Estimates for ideal, clean interfaces

orthorhombic HfSi(001) covered by cubic V₃Si(111)
functional: ML-estimated r2SCAN+rVV10
interface separation energy: 3.9 J/m2

monoclinic Pt₆Si₅(001) covered by cubic HfW₂(111)
functional: ML-estimated r2SCAN+rVV10
interface separation energy: 5.2 J/m2

MAX-phase Ti₂GaN(0001) covered by cubic YPd₃(100)
functional: ML-estimated r2SCAN+rVV10
interface separation energy: 4.7 J/m2

cubic PbS(100) covered by hexagonal TiSe(10-10)
functional: ML-estimated r2SCAN+rVV10
remark: this method failed a lab check: work of separation
interface separation energy: 0.3 J/m2

C15 NdPt₂(111) covered by cubic SrHg(100)
functional: ML-estimated r2SCAN+rVV10
interface separation energy: 2.3 J/m2

zinc-blende AlSb(110) covered by cubic Ar(100)
functional: ML-estimated r2SCAN+rVV10
interface separation energy: 0.1 J/m2

Fm-3m NiSi2(111) on P41212 SiO2(101)
functional: ML-estimated r2SCAN+rVV10
remark: this method failed a lab check: work of separation
interface separation energy: 2.1 J/m2

cubic SiGe(110) covered by orthorhombic LaGaO₃(100)
functional: ML-estimated r2SCAN+rVV10
interface separation energy: 2 J/m2

rhombohedral SrZrN₂(10-14) covered by bcc Ta(111)
functional: ML-estimated r2SCAN+rVV10
remark: this method failed a lab check: work of separation
interface separation energy: 2.2 J/m2

hexagonal Dy(10-11) covered by hexagonal Sr(10-11)
functional: ML-estimated r2SCAN+rVV10
interface separation energy: 1.2 J/m2

orthorhombic HfSi(210) covered by tetragonal NbAs(001)
functional: ML-estimated r2SCAN+rVV10
interface separation energy: 3.6 J/m2

tetragonal Bi₂O₂Te(112) covered by orthorhombic Si₂N₂O(100)
functional: ML-estimated r2SCAN+rVV10
interface separation energy: 1.7 J/m2